(021)-oriented NAg3Mg5 surface (Cmcm)
functional: ML-r²SCAN
surface energy γ: 0.96 J/m^2